Estimates, from a fitted model

# ML-estimated thermal conductivity κ [W/(m K)]; ML-estimated temperature of fusion [K]; ML-estimated Debye temperature [K]; ML-estimated atomic volume Ω [Å³]
Ba0.2Cd0.8F2 is 1.4 1258 300 14.04
Cs0.06FK0.94 is 3.6 1092 310 19.82
Si0.13Ge0.87 is 13 1026 380 22.3
Li0.51Tl0.49InS2 is 1.0 1081 220 23.2
TbBiW2O9 (Pnma) is 1.4 1507 320 13.91
La2MgS4 is 1.5 1736 290 23.4
SbTl3Se0.31S2.69 is 0.35 660 120 27.6
Ru0.83Pt0.17 is 69 2315 470 13.83